{"formula": "monoclinic Sc2Si4Y(2 0 1) slab", "sg": "P21/m, monoclinic", "xc": "ML-PBEsol", "work function [eV]": 4.0}
{"formula": "rhombohedral Bi2Te3(0001)/hexagonal Ru(0001) interface", "xc": "ML-r²SCAN+rVV10", "remark": "this method failed a lab check", "interface separation energy [J/m^2]": 1.8}
{"formula": "tetragonal AlLaMnSe4", "sg": "I-4, tetragonal", "xc": "ML-r²SCAN+rVV10 and HSE06", "static k value": 14}
{"formula": "Fe2Al5Ge", "sg": "P-4m2", "xc": "ML-r2SCAN", "formation energy from the elements [eV atom⁻¹]": -0.1}
{"formula": "monoclinic Ga10Mg2Sr11", "sg": "C2/m, monoclinic", "case": "neutral Mg-site vacancy (V_Mg), magnesium-rich environment", "xc": "ML-r2SCAN", "E_form [eV]": 0.9}
{"formula": "a-Ge23Sb32P45", "xc": "ML-r²SCAN+rVV10", "remark": "a learned potential made the glass", "Young's modulus E [GPa]": 42}
{"formula": "Ta2Ni3Se8", "sg": "Pbam", "xc": "ML-r2SCAN", "electron effective mass m* [m_e]": 0.7}
{"formula": "Cs5SrAl2CuP4", "sg": "P63/mmc", "case": "at 300 K", "xc": "ML-r²SCAN+rVV10", "κL (isotopically pure) [W/(m K)]": 0.9}